Task: estimate the ML-r2SCAN result for TaSn (space group Cmcm).
Answer: widest phonon gap 0 cm-1

Task: estimate the ML-r2SCAN result for Ba8P5Cl (space group I-4).
Answer: widest phonon gap 12 cm-1

Task: estimate the ML-r2SCAN result for Cu2AsS3 (space group Cc, no. 9).
Answer: widest phonon gap 38 cm-1

Task: estimate the ML-r2SCAN result for Ba3Ga3AgP2PbSe6 (space group P-1, no. 2).
Answer: widest phonon gap 40 cm-1

Task: estimate the ML-r2SCAN result for KNa2Sc3P6O21 (space group C2/c).
Answer: widest phonon gap 204 cm-1

Task: estimate the ML-r2SCAN result for GeW3Se3S5 (space group P2_12_12_1, no. 19).
Answer: widest phonon gap 27 cm-1

Task: estimate the ML-r2SCAN result for ordered K2.5Li0.5VSO7 (space group P2_1/c, no. 14).
Answer: widest phonon gap 228 cm-1

Q: What does ML-r2SCAN give for Mg2Ta15Zn32 (space group R-3, no. 148)?
A: The widest phonon gap is 6 cm-1.

Q: What does ML-r2SCAN give for Sc2OS2 (space group Pmm2, no. 25)?
A: The widest phonon gap is 15 cm-1.

Q: What does ML-r2SCAN give for Sm3MgPaTiO10 (space group Cm, no. 8)?
A: The widest phonon gap is 15 cm-1.

Task: estimate the ML-r2SCAN result for Ca8As5Cl (space group I-4).
Answer: widest phonon gap 3 cm-1

Q: What does ML-r2SCAN give for Pt2In3 (space group P-3m1, no. 164)?
A: The widest phonon gap is 0 cm-1.

Q: What does ML-r2SCAN+rVV10 give for BaK2PtSe2S2 (space group C2, no. 5)?
A: The widest phonon gap is 56 cm-1.

Task: estimate the ML-r2SCAN result for Ba5Np2O10 (space group I-4m2, no. 119).
Answer: widest phonon gap 38 cm-1

Task: estimate the ML-r2SCAN result for TaTi2Fe9 (space group R-3m).
Answer: widest phonon gap 0 cm-1

Task: estimate the ML-r2SCAN+U result for Mg3Mn2FeSe2S4O24 (space group P-1, no. 2).
Answer: widest phonon gap 213 cm-1

Task: estimate the ML-r2SCAN result for CaTaAsO6 (space group P-31c, no. 163).
Answer: widest phonon gap 44 cm-1

Task: estimate the ML-r2SCAN result for BaPd2Al9 (space group P6/mmm, no. 191).
Answer: widest phonon gap 27 cm-1

Task: estimate the ML-r2SCAN+rVV10 result for SrCaZnP2 (space group Cmc2_1, no. 36).
Answer: widest phonon gap 1 cm-1

Q: What does ML-r2SCAN give for ZnTeO4 (space group Cc)?
A: The widest phonon gap is 30 cm-1.

Task: estimate the ML-r2SCAN+rVV10 result for CaSrAuSe (space group R3m).
Answer: widest phonon gap 10 cm-1

Task: estimate the ML-r2SCAN+rVV10 result for SrTa2F12 (space group P-1).
Answer: widest phonon gap 95 cm-1

Task: estimate the ML-r2SCAN result for Zn3BRhO6 (space group R3m).
Answer: widest phonon gap 116 cm-1

Task: estimate the ML-r2SCAN result for Mg2Te3O8 (space group C2/c).
Answer: widest phonon gap 15 cm-1